SrMgTe$_2$ (space group I4/mcm)
functional: ML-DFT (r2SCAN)
ε$_∞$ (r2SCAN): 6.3

ZrTeSeS (space group P2$_1$/m)
functional: ML-r2SCAN+rVV10
formation energy: -1.2 eV/atom

Ac2GaN3 (space group C2/c), at 300 K
functional: ML-r2SCAN+rVV10
isotopically pure lattice thermal conductivity: 2.4 W/m·K

Sr$_3$EuIrO$_6$ (space group R-3c), (01-12)-oriented surface, from the bulk band edges
functional: ML-DFT (r2SCAN)
ionization potential: 2.3 eV

junction between Hg$_x$Zn$_{1-x}$Te (x = 0.5) and In$_x$Al$_{1-x}$Sb (x = 0.4375), coherently strained to (001)-oriented In$_{0.1875}$Ga$_{0.8125}$Sb
functional: ML-HSE06 with spin–orbit coupling
remark: this method failed a lab check
E$_c$(second layer) - E$_c$(first layer): 0.7 eV

melt-quenched amorphous SnO$_2$-In$_2$O$_3$-Al$_2$O$_3$-ZnO (molar ratio 78.2:10.3:4.6:6.9)
functional: ML-DFT (r2SCAN)
remark: a learned potential made the glass
static relative permittivity: 15

I41/amd Sn(110) on P63/mmc Mg(0001)
functional: ML-r2SCAN+rVV10
remark: this method failed a lab check
W$_{sep}$: 1.3 J/m^2

LaSb$_2$Al$_3$ (space group P6/mmm)
functional: ML-DFT (r2SCAN)
room-temperature resistivity: 26 micro-ohm cm